ML estimates for possibly hypothetical materials.

Calculations on C on Sb's site in Li3SbSe4 [Pmn21] with ML-hybrid DFT (HSE06) (remark: further charges may be stable) yield a charge-state transition level (+1/0) referenced to the VBM of 0.66 eV. Calculations on P replacing C (PC) in antifluorite dimagnesium carbide with ML-hybrid DFT (HSE06) (remark: further charges may be stable) yield a charge-state transition level (+1/0) referenced to the VBM of 1.38 eV. Calculations on a vacant O site (VO) in TiTh2O6 [C2/c, monoclinic] with ML-DD-RSH-CAM (remark: further charges may be stable) yield a charge-state transition level (+1/0) referenced to the VBM of 5.08 eV. With ML-r2SCAN with HSE06 band edges, we obtain for a Sr self-interstitial (Sr_i) in Ga2SrAs2O7 [R32, rhombohedral] (remark: further charges may be stable) a charge-state transition level (+1/0) referenced to the VBM of 3.45 eV. With ML-r2SCAN+rVV10 with HSE06 band edges, we obtain for a vacant Si site (VSi) in GaBa2SiP [P2_1/m, monoclinic] (remark: further charges may be stable) a charge-state transition level (+1/0) referenced to the VBM of 0.30 eV. Calculations on a Ni self-interstitial (Ni_i) in Ni4CdS5 [I-4m2, tetragonal] with ML-hybrid DFT (HSE06) (remark: further charges may be stable) yield a charge-state transition level (+1/0) referenced to the VBM of 1.16 eV. Calculations on vanadium replacing C in SiC (silicon carbide) [P3m1, trigonal] with ML-r2SCAN with HSE06 band edges (remark: further charges may be stable) yield a charge-state transition level (+1/0) referenced to the VBM of 1.59 eV. Calculations on a vacant Fr site (VFr) in PtFr2H6 [Fm-3m, cubic] with ML-r2SCAN with HSE06 band edges (remark: further charges may be stable) yield a charge-state transition level (+1/0) referenced to the VBM of 1.14 eV. With ML-hybrid DFT (HSE06), we obtain for a Nb antisite on the In site (NbIn) in monoclinic indium niobate (remark: further charges may be stable) a charge-state transition level (+1/0) referenced to the VBM of 4.13 eV. With ML-r2SCAN with HSE06 band edges, we obtain for Ni replacing Nb (NiNb) in YNbO4 (yttrium niobate) [P2/c, monoclinic] (remark: further charges may be stable) a charge-state transition level (+1/0) referenced to the VBM of 1.18 eV. Calculations on O vacancy in Ca2Sn5B6O19 [P21/c] with ML-r2SCAN with HSE06 band edges (remark: further charges may be stable) yield a charge-state transition level (+1/0) referenced to the VBM of 1.74 eV. With ML-hybrid DFT (HSE06), we obtain for a Ge self-interstitial (Ge_i) in BaGe7P10 [P1, triclinic] (remark: further charges may be stable) a charge-state transition level (+1/0) referenced to the VBM of 1.13 eV.